ML estimates (not first-principles results):

ML-DFT-r2SCAN predicts that a crystalline Zr3Pb gate electrode on SiO2 (remark: a learned potential made the glass) has a W_sep (unrelaxed) of 1.96 J/m².